These calculated values have been blurred a little, so none is exact

Formula, Symmetry, Case, Method, Remark, Result
cuprite copper(I) oxide, -, complex formed by a Cl-on-O substitution and a Na-on-Cu substitution (Cl(O)–Na(Cu)), approximate HSE06, Cl_O–Na_Cu(-1) has rearranged away from the named sites, transition level ε(+1/-1) measured from the VBM 1.35 eV
InGaZnO4, P2/m, "N on O's site next to a vacancy of Zn, an ordered alloy", approximate HSE06, the host may rearrange around N_O–v_Zn(+1); N_O–v_Zn can rearrange into a lower defect, transition level ε(+1/-2) measured from the VBM 1.74 eV
monoclinic ZrO2, P21/c, Zr vacancy, approximate HSE06, the host may rearrange around v_Zr(0); the host may rearrange around v_Zr(-1); v_Zr can rearrange into a lower defect, transition level ε(0/-1) measured from the VBM 1.72 eV
alpha-aluminum oxide, -, complex formed by a C-on-Al substitution and a Mg-on-Al substitution (C(Al)–Mg(Al)), approximate HSE06, -, transition level ε(+1/0) measured from the VBM 1.5 eV
4H-silicon carbide, #186, complex formed by antisite Si on the C sublattice and the H interstitial (Si(C)–H(i)), approximate HSE06, -, transition level ε(+1/-1) measured from the VBM 1.77 eV
hafnia (HfO2), #29, complex formed by an Al-on-Hf substitution and a Sr-on-Hf substitution (Al(Hf)–Sr(Hf)), approximate HSE06, the host may rearrange around Al_Hf–Sr_Hf(-1), transition level ε(-1/-3) measured from the VBM 2.42 eV
zincblende SiGe, -, "complex formed by a P-on-Si substitution and a Ge vacancy (P(Si)–V(Ge)), an ordered alloy", approximate HSE06, P_Si–v_Ge(+1) can rearrange into a lower defect; P_Si–v_Ge(0) can rearrange into a lower defect; at or just beyond a band edge in HSE06, transition level ε(+1/0) measured from the VBM -0.24 eV
alpha-quartz SiO2, P3221, F on O's site next to interstitial F, approximate HSE06, -, transition level ε(0/-2) measured from the VBM 7.26 eV